Crystal & Symmetry & System & Functional & Remark & Result \\
\hline
tetragonal K$_2$BeSnS$_4$ & I$\bar{4}$ & T = 300 K & ML-r2SCAN+rVV10 & - & monoisotopic lattice thermal conductivity 1.18 W/(m K) \\
cubic Ca$_2$PF & Fd$\bar{3}$m & O atom occupying a F lattice site & ML-r2SCAN with HSE06 band edges & further charges may be stable & acceptor ionization energy (-1/0) 0.39 eV \\
tetragonal Sc$_4$SiS$_2$ & I4/mmm & - & ML-DFT-r2SCAN & - & modulus of elasticity in shear 48.7 GPa \\
monoclinic La$_8$Au$_2$Zn & C2/m & (131) slab & ML-DFT-r2SCAN & - & E$_{surf}$ 0.80 J/m² \\
monoclinic YScCTe & Pc & - & ML-DFT-HSE06 & - & predicted bandgap 0.15 eV \\
cubic Ir (110)/tetragonal BaTe$_2$ (101) Schottky contact & - & - & ML-r2SCAN+rVV10 with HSE06 band edges & this method failed a lab check & Schottky barrier to the conduction band 1.06 eV \\
B$_{0.7}$Ga$_{0.3}$O$_{1.5}$/Ga$_2$AsSb stack & - & - & ML-r2SCAN with hybrid band edges & a learned potential made the glass; this method failed a lab check & electron barrier height 2.75 eV \\
Pt3Sn on ZnO(0001) & - & - & ML-r2SCAN with HSE06 band edges & this method failed a lab check & Schottky barrier to the conduction band 0.48 eV \\
Ra6Hf5TiO18 & C2/m & - & ML-r2SCANh & - & predicted bandgap 3.98 eV \\
In$_{0.4375}$Ga$_{0.5625}$As$_{0.0625}$P$_{0.9375}$/AlP$_{0.875}$As$_{0.125}$ heterojunction, (001) orientation, at the in-plane lattice constant of In$_{0.1875}$Al$_{0.8125}$P & - & - & ML-HSE06 + spin-orbit coupling & this method failed a lab check & band offset CBM(AlAs$_{0.125}$P$_{0.875}$) − CBM(In$_{0.4375}$Ga$_{0.5625}$As$_{0.0625}$P$_{0.9375}$) -0.48 eV \\
tetragonal BaBe$_2$P$_2$ & I4/mmm & - & ML-G0W0 with spin-orbit coupling & - & predicted bandgap 1.19 eV \\
tetragonal CuAl$_2$ (110)/cubic Cs$_2$PbCl$_6$ (111) Schottky contact & - & - & ML-r2SCAN+rVV10 with HSE06 band edges & this method failed a lab check & Schottky barrier to the conduction band -0.28 eV \\
Na2Co3Se4 & Fmmm & - & ML-DFT-r2SCAN & - & heat of formation -0.59 eV/atom \\
triclinic Ge$_7$Si$_{25}$ & P1 & Te atom occupying a Ge lattice site, in the growth environment that most promotes this defect & ML-r2SCAN with HSE06 band edges & further charges may be stable & formation energy for E$_F$ in the middle of the band gap 1.90 eV \\
β-Al0.75Ga1.25O3/β-Al0.75In0.25GaO3 on β-In0.25Ga1.75O3(010) & - & - & an ML model of a dielectric-dependent hybrid + spin-orbit coupling & this method failed a lab check & band offset CBM(β-Al$_{0.75}$In$_{0.25}$GaO$_3$) − CBM(β-Al$_{0.75}$Ga$_{1.25}$O$_3$) -0.20 eV \\
Y on top of ZrO$_2$, with 4.5 interfacial O atoms per nm² & - & - & ML-DFT-r2SCAN & a learned potential made the glass & unrelaxed work of separation 4.91 J/m² \\
tetragonal Ga$_4$SnS$_7$ & P$\bar{4}$ & Sn/Ga site exchange, charge: 0 & ML-r2SCAN+rVV10 & - & formation energy of a pair of neighbouring anti-site defects 1.33 eV \\
Mn3CSe2 & Immm & - & ML-DFT-PBEsol & - & bulk resistivity at room temperature 85 micro-ohm cm \\
monoclinic Ca$_2$Al$_3$Pb$_2$O$_{10}$ & Pm & - & ML-r2SCAN+rVV10 & - & predicted bandgap 0.03 eV \\
HfSiS/1L SnSe contact & - & - & ML-r2SCAN+rVV10 & - & unrelaxed work of separation W$_{sep}$ 0.38 J/m² \\
hexagonal YAu$_2$Al$_3$ & P6/mmm & - & ML-DFT-r2SCAN & - & modulus of elasticity in shear 64 GPa \\
Na4Sc3CrO8 & R-3m & - & ML-r2SCAN+U+rVV10 & without LO-TO splitting & maximum zone-center phonon frequency (no LO-TO splitting) 601 1/cm \\
Ra3HfF10 & Cmcm & Co on Hf's site, in the growth that favours it most & ML-r2SCAN with HSE06 band edges & further charges may be stable & formation energy for E$_F$ in the middle of the band gap -0.10 eV \\
Ba2AsCl & R-3m & - & ML-HSEsol & without LO-TO splitting & maximum zone-center phonon frequency (no LO-TO splitting) 161 1/cm \\
rhombohedral sodium hexafluorotantalate (NaTaF$_6$) & R$\bar{3}$ & missing F atom & ML-DFT-HSE06 & further charges may be stable & trap level E$_t$ − E$_v$ (0/+1) 6.83 eV \\
rhombohedral Lu$_6$Ga$_{10}$FeNi & R$\bar{3}$ & - & ML-DFT-r2SCAN & - & heat of formation -0.58 eV/atom \\
Imma Zn2SnO4(001) [spinel (100)] on R-3 BaSnF6(11-20) & - & - & ML-r2SCAN+rVV10 & this method failed a lab check & work of separation 0.72 J/m² \\
monoclinic Fr$_3$PaSe$_5$S$_2$ & C2 & (22$\bar{1}$) slab & ML-r2SCAN+rVV10 & - & E$_{surf}$ 0.28 J/m² \\
As (0001)/1L ZrSe$_2$ contact & - & - & ML-r2SCAN+rVV10 & - & unrelaxed work of separation W$_{sep}$ 0.30 J/m² \\
amorphous germanium-antimony-sulfur (25 at.% Ge, 44 at.% Sb and 31 at.% S) & - & - & ML-r2SCAN+rVV10 & a learned potential made the glass & density 4.87 g cm⁻³ \\
Th4Sc2CoGeC4 & Pm-3m & - & ML-DFT-r2SCAN & - & heat of formation -0.45 eV/atom \\
amorphous La68Sc24Ti8 oxide & - & - & ML-DFT-r2SCAN & a learned potential made the glass & per-atom formation energy -3.40 eV/atom \\